Surrogate-model predictions:

Calculations on RuSb3O9 (space group P-1, triclinic) with ML-r²SCAN yield a hole mass of 8 m_e. Calculations on MgSe2O7 (space group P-1) with ML-r²SCAN yield a hole mass of 11 m_e. With ML-r2SCAN+rVV10, we obtain for SrCa5Te6 (space group C2/m) a hole mass of 0.6 m_e. With ML-r2SCAN+U, we obtain for MnNbO3 (space group P-1, triclinic) a hole mass of 4 m_e. With ML-r2SCAN+rVV10, we obtain for Cs2KTlCl4 (space group P2/m, monoclinic) a hole mass of 3.1 m_e. Calculations on Cs2TiI2Br4 (space group C2/m, monoclinic) with ML-r2SCAN+rVV10 yield a hole mass of 1.3 m_e. Calculations on TCP (space group P-1, triclinic) with ML-r²SCAN yield a hole mass of 7 m_e. With ML-r2SCAN+rVV10, we obtain for CdF5ONH5Br2 (space group C2/c, monoclinic) a hole mass of 7 m_e. With ML-r2SCAN+rVV10, we obtain for Ca6Bi3As (space group P21/c) a hole mass of 0.9 m_e. Calculations on (NO)(ClOF4) (space group P212121) with ML-r2SCAN+rVV10 yield a hole mass of 18 m_e. With ML-r2SCAN+U, we obtain for ZnIn2CrO6 (space group P2/m) a hole mass of 3 m_e. With ML-r²SCAN, we obtain for LaTi2Cu2Sb3As4O24 (space group R-3m, rhombohedral) a hole mass of 12 m_e. Calculations on BaLa3Ti4O12 (space group P1, triclinic) with ML-r2SCAN+U yield a hole mass of 4 m_e. Calculations on La2CuBiSe5 (space group P-1, triclinic) with ML-r2SCAN+rVV10 yield a hole mass of 1.0 m_e. With ML-r²SCAN, we obtain for Ag8SiS6 (space group P21/m, monoclinic) a hole mass of 1.4 m_e. Calculations on AgMo2O7 (space group P21) with ML-r2SCAN+U yield a hole mass of 6 m_e. With ML-r2SCAN+rVV10, we obtain for Sr4TeS3 (space group Cmmm) a hole mass of 0.8 m_e. With ML-r²SCAN, we obtain for Ba4PbTi3O12 (space group Im-3m) a hole mass of 2.1 m_e. Calculations on AcAlO2Te (space group P21/m, monoclinic) with ML-r²SCAN yield a hole mass of 0.6 m_e. With ML-r²SCAN, we obtain for MgCu7O8 (space group P3m1) a hole mass of 2.8 m_e. With ML-r2SCAN+U, we obtain for RbPb(CO3)F (space group P-6c2, hexagonal) a hole mass of 1.4 m_e. With ML-r2SCAN+rVV10, we obtain for RbNaLiBr3 (space group C2/m) a hole mass of 3 m_e. Calculations on Os5As4S6 (space group P21/c, monoclinic) with ML-r2SCAN+rVV10 yield a hole mass of 0.9 m_e. Calculations on gadolinium tantalate (space group Cmc21, orthorhombic) with ML-r²SCAN yield a hole mass of 3 m_e. With ML-r²SCAN, we obtain for Au2Si2O7 (space group C2/m, monoclinic) a hole mass of 2.8 m_e. With ML-r2SCAN+U, we obtain for Ba4CdTc2O12 (space group R-3m) a hole mass of 4 m_e. Calculations on Tb2ScGa3O9 (space group P1) with ML-HSE06 with spin-orbit coupling where it matters, averaged at 300 K, over all directions yield a mean hole mass in HSE06 of 3 mₑ. Calculations on ZnIn2Se2S2 (space group C2) with ML-r²SCAN yield a hole mass of 0.6 m_e. Calculations on Sr2V8SnPd2O27 (space group C2, monoclinic) with ML-r²SCAN yield a hole mass of 13 m_e. With ML-r²SCAN, we obtain for CaMg2FeH8 (space group P-3m1, trigonal) a hole mass of 6 m_e. Calculations on YFeTeO6 (space group P-31c) with ML-r2SCAN+U yield a hole mass of 9 m_e. With ML-r²SCAN, we obtain for BaInF5 (space group C2/m, monoclinic) a hole mass of 8 m_e.